ScTeO3 (R-3, rhombohedral); ML-DFT (r2SCAN); bulk modulus: 39.9 GPa
Cu3TeS4 (Cm, monoclinic), (101) surface plane; ML-r²SCAN+rVV10; surface energy: 0.37 J/m2